Compound; Space group; Case; Theory; Remark; Result
A15 W; -; sulfur dissolved at low concentration; ML-r2SCAN; -; enthalpy of dissolution of the solute from its elemental form 2.31 eV
LiAlO2(100) (γ-LiAlO2 type)–Nb(110) interface; -; -; ML-r2SCAN+rVV10 with HSE06 band edges; -; n-type barrier height 1.92 eV
non-crystalline Ga–Ge–Si–Te–Se (37 at.% Ga, 6 at.% Ge, 9 at.% Si, 18 at.% Te and 30 at.% Se); -; -; an ML model of a learned potential; -; ρ 4.61 g/cm^3
monoclinic Ca1 H2 K1 Mn2 O12 P3; C2/c; temp. 300 K; ML-r2SCAN+U; -; lattice contribution to thermal conductivity in the isotopically pure limit 1.95 W m⁻¹ K⁻¹
Bi in an hcp Co matrix (T = 800 K); -; -; ML-r2SCAN; -; grain-boundary segregation free energy ΔG_seg -0.95 eV
non-crystalline Sn–Sb–Se (5 at.% Sn, 30 at.% Sb and 65 at.% Se); -; -; ML-r2SCAN+rVV10; a learned potential made the glass; ρ 5.17 g/cm^3
monoclinic Ge12 Hg2 O27 Zn1; P21/c; point defect N_O; ML-HSE06; further charges may be stable; acceptor level (0/−) above Ev 1.60 eV
monoclinic Ca3 Nb4 O33 Ta2 V6; Pc; -; ML-r2SCAN; -; predicted band gap Eg 2.71 eV